Rh12Ir13Cu3In14 (P4/mmm, #123) by ML-DFT-r2SCAN -> compression modulus 211 GPa
Al3Pt2La (C2/m, #12) by ML-DFT-r2SCAN -> compression modulus 119 GPa
Ag4ZnIr5 (P4/mmm, #123) by ML-DFT-r2SCAN -> compression modulus 197 GPa
MgSr2O2Br2 (I4/mmm, #139) by ML-r2SCAN+rVV10 -> compression modulus 50.8 GPa